Estimates, from a fitted model

Columns: ML-estimated bandgap [eV]; ML-estimated high-frequency dielectric constant; ML-estimated modulus of compression [gigapascals]; ML-estimated volume per atom [Å³]; ML-estimated Debye temperature [K]
Sr0.2Ca0.8CoO2.5: 1.2, 5.2, 133, 11.8, 429
IrSrO(PO4): 2.4, 3.7, 100, 12.9, 368
Cs2MgGe2.7Si0.3Se8: 2.2, 4.9, 18.5, 31, 161
KEr2Ag3Te5 (Cmcm): 1.3, 9, 38.0, 29, 168
CuIn2S4: 1.1, 7.8, 69, 21, 252
Li0.8Na0.2HoSe2: 2.8, 5.7, 44.5, 23, 243
Eu1.88Ca0.12CN2Cl2: 2.9, 3.4, 42.5, 20, 232
Y4GaBiSe9: 1.4, 8, 58, 25, 234
ZrNbN3: 1.6, 11, 234, 11.4, 555
YbGd0.8Bi1.2ClO4: 2.6, 4.6, 86, 15.9, 290
CsFeW2O8: 2.6, 3.5, 37.5, 18.0, 244
Sr2CaSO6: 5.5, 3.1, 106, 13.3, 460
Cs2Ni3S4: 1.4, 5.3, 24.8, 24, 181
Cu4S0.01O2.99: 1.4, 6.5, 118, 12.1, 280
Hg0.81Mg0.19Te: 0.26, 12, 40.5, 33, 141
Li3VS4: 2.2, 4.4, 23.3, 21, 277
H6SeN2Cl2: 3.4, 3.0, 12.8, 12.7, 237
LiY(Te2O5)2 (P42/nbc): 4.0, 4.1, 42.0, 15.7, 280
Al0.1Mg0.9Sb0.09Te0.91: 2.5, 5.6, 38.6, 32, 206
Hg2GeS4: 2.2, 6.8, 42.4, 23, 187
LuYb2O4: 4.0, 3.8, 143, 14.1, 370
Sr2NI0.96Cl0.04 (R-3m): 2.3, 4.8, 47.9, 27, 237
Ca4Mg(SiN2)4F2: 5.1, 3.9, 126, 12.3, 654
Bi2O2.74S0.26 (R-3m): 2.6, 6.3, 35.2, 17.4, 203
BaTl2GeSe4: 1.7, 7.2, 25.5, 30, 148
N9.94As0.06H8: 4.6, 2.5, 10.2, 9.5, 294
Na2Ge2Te5 (Pna21): 1.1, 8, 18.2, 32, 140
InCuSe0.15S1.85: 1.4, 7.1, 66, 21, 269
TaCdSbTe3: 0.38, 18, 42.4, 28, 179
Ca6HfS8: 3.1, 4.9, 58, 23, 361
Sm0.65Tl0.35H3: 2.5, 6.1, 47.5, 11.3, 295
KMoP2O6.99S0.01: 2.4, 2.7, 45.2, 13.9, 387